Estimates for ideal, clean interfaces

We ran ML-predicted r2SCAN+rVV10 on P4/mmm Ba2Nb5O9(001) on P-3m1 Ta2C(01-11) and found that its W$_{sep}$ is 2.16 J/m^2.